ML-r2SCAN gives InAu3Hf6 in P21/m, No. 11 a ΔH_f (incl. SOC) of -0.39 eV atom⁻¹.

ML-r²SCAN+U+rVV10 gives Mo2InO2Cl7 in Pmmn, No. 59 a ΔH_f (incl. SOC) of -1.37 eV atom⁻¹.

ML-r2SCAN predicts that Y3AmS6 in P21/m has a ΔH_f (incl. SOC) of -2.34 eV atom⁻¹.

ML-r2SCAN gives HgRhGd in P-62m, No. 189 a ΔH_f (incl. SOC) of -0.65 eV atom⁻¹.

ML-r²SCAN+rVV10 gives BiPSe in C2/m, No. 12 a ΔH_f (incl. SOC) of -0.10 eV atom⁻¹.

ML-r2SCAN gives SrZnAuSn2 in P2/m a ΔH_f (incl. SOC) of -0.48 eV atom⁻¹.

ML-r2SCAN predicts that Ba3GeO4 in I4/mmm, No. 139 has a ΔH_f (incl. SOC) of -2.47 eV atom⁻¹.

ML-r2SCAN predicts that IrWNb14 in Cmmm, No. 65 has a ΔH_f (incl. SOC) of -0.11 eV atom⁻¹.

ML-r²SCAN+rVV10 gives NbNBr in P4/nmm, No. 129 a ΔH_f (incl. SOC) of -1.23 eV atom⁻¹.

ML-r2SCAN gives AgIrS2O8 in C2/m, No. 12 a ΔH_f (incl. SOC) of -1.09 eV atom⁻¹.

ML-r2SCAN gives CeLiCsSe3 in P21/m, No. 11 a ΔH_f (incl. SOC) of -1.70 eV atom⁻¹.

ML-r2SCAN gives RuGa27Mg2Sr2 in C2/m, No. 12 a ΔH_f (incl. SOC) of -0.10 eV atom⁻¹.